Surrogate-model predictions

| crystal | space group | case | method | remark | result |
|---|---|---|---|---|---|
| quartz (SiO2) | P3_221 | As_Si–Sc_Si pair | estimated HSE | shallow levels aren't counted | (0/+) level relative to the valence band maximum 0.56 eV |
| wurtzite GaN | P6_3mc | S_N–Zr_Ga pair | ML-estimated HSE | - | association energy ((S_N-Zr_Ga)^•• from S_N^• + Zr_Ga^•, > 0 is attractive) -0.73 eV |
| 4H-SiC | - | Lu_i migration, +3 charge state | ML-predicted r²SCAN | - | migration barrier 2.27 eV |
| alpha-Al2O3 | - | Mn_Al–K_i pair | estimated HSE | - | association energy (neutral pair from neutral constituents, > 0 is attractive) 5.34 eV |
| WSe2 | P63/mmc | Bi migration by the interstitial mechanism, bulk 2H, charge -1 | ML-predicted r²SCAN | - | migration barrier 1.51 eV |
| anatase TiO2 | I41/amd | Ti on O's site next to interstitial Li | estimated HSE | - | association energy ((Ti_O-Li_i)^• from Ti_O^× + Li_i^•, > 0 is attractive) 0.24 eV |
| monoclinic ZrO2 | P2_1/c | P_O–Si_Zr pair | ML-predicted HSE | shallow levels aren't counted | (3+/5+) level relative to the valence band maximum 2.18 eV |
| IGZO | P2/m | complex of a B atom occupying a Zn lattice site and a vacancy on the Ga sublattice, ordered alloy | surrogate HSE | - | association energy (n-type limit, E_F = E_c, > 0 is attractive) 1.49 eV |